Surrogate-model predictions

surrogate r2SCAN+rVV10 predicts that rhombohedral SrSn2As2(0001) grown on orthorhombic GeSe(001) (remark: this method failed a lab check: work of separation) has a work of separation W_sep of 0.38 J/m².